Surrogate-model predictions

monoclinic HfO2, complex of substitutional In on the Hf sublattice and a Cr_i interstitial by surrogate HSE06 (remark: shallow levels aren't counted) -> depth of the -1/-2 level below the CBM 0.62 eV